Q: What does ML-r²SCAN+rVV10 with HSE06 band edges give for Bi(0001)/polar orthorhombic hafnia-structured ZrO2(210)?
A: The n-type SBH is 2.22 eV.

Task: estimate the ML-r²SCAN+rVV10 with HSE06 band edges result for La(001)/Sr-terminated SrHfO3(010).
Answer: n-type SBH 0.99 eV

Q: What does ML-r²SCAN+rVV10 with HSE06 band edges give for In(101)/LaInO3(001)?
A: The n-type SBH is 1.37 eV.

Q: What does ML-r²SCAN+rVV10 with HSE06 band edges give for In(101)/CuAlO2(01−12)?
A: The n-type SBH is 1.35 eV.